Values estimated by a neural network for materials that may not exist (not calculations):

compound	symmetry	method	magnetization [T]
MnRu3Ge4	P4/mmm	ML-r2SCAN meta-GGA	0.195
La2NiMn4Sb3	P-4m2	ML-r2SCAN meta-GGA	0.008